{"formula": "SrSeO3", "sg": "P21/m", "xc": "ML-r²SCAN", "ν of the strongest IR band [1/cm]": 716}
{"formula": "WSeCl4", "sg": "P-1", "xc": "ML-r²SCAN+U+rVV10 shifted to the HSE06 gap", "Δn at 589 nm": 0.46}
{"formula": "CaGaO2Cl", "sg": "C2/m", "xc": "ML-r²SCAN", "Debye temperature θD [K]": 392}
{"formula": "SrCaSn4Te6", "sg": "C2/c", "xc": "ML-r²SCAN+rVV10 shifted to the HSE06 gap", "refractive index at 589 nm": 5.25}
{"formula": "Sr3GeS4", "sg": "Pm", "xc": "ML-r²SCAN+rVV10 shifted to the HSE06 gap", "RI (long-wavelength limit)": 2.46}
{"formula": "rankinite (Ca3Si2O7)", "xc": "ML-r²SCAN", "Poisson's ratio (μ)": 0.275}
{"formula": "Ba3Cr2TePtO14", "sg": "Pmma", "xc": "ML-r²SCAN", "Debye temperature from the first moment of the phonon density of states [K]": 700}
{"formula": "CaSiTeO6", "sg": "P312", "xc": "ML-r²SCAN shifted to the HSE06 gap", "optical absorption edge at 1 μm⁻¹ (direct transitions only) [eV]": 5.87}